Machine-learning estimates, not calculations

Formula, Case, Theory, Result
germanium, Ge-site Ca with an adjacent Ge vacancy [+2], surrogate r2SCAN, migration enthalpy 1.57 eV
4H-SiC, "mobile interstitial As, q = +3", estimated r2SCAN, activation energy for migration 2.61 eV
NiSi, "Si-site In with an adjacent Si vacancy, orthorhombic", ML-predicted r2SCAN, rate-limiting migration barrier 2.02 eV
GaN, "+1 state of F interstitial, wurtzite", surrogate HSE06, energy barrier for diffusion (excluding formation) 2.25 eV